Machine-learning estimates, not calculations

Calculations on the C_N-F_N complex in wurtzite GaN (P63mc) with surrogate HSE06 (remark: shallow levels aren't counted) yield a distance of the +1/-1 level below the conduction band of 0.17 eV. Calculations on a vacancy on the zirconium site beside a Ba_Zr substitution in HfZrO4 (Pc) (an ordered alloy) with surrogate HSE06 (remark: shallow levels aren't counted) yield a distance of the -2/-4 level below the conduction band of 3.49 eV. Calculations on an In_Zr substitution paired with a H_i interstitial in monoclinic ZrO2 (P21/c) with ML-predicted HSE06 (remark: shallow levels aren't counted) yield a distance of the 0/-2 level below the conduction band of 0.94 eV. Calculations on a nearest-neighbor pair of a N_i interstitial and an extra, interstitial H atom in zircon-type HfSiO4 with surrogate HSE06 (remark: shallow levels aren't counted) yield a distance of the +3/+2 level below the conduction band of 6.14 eV.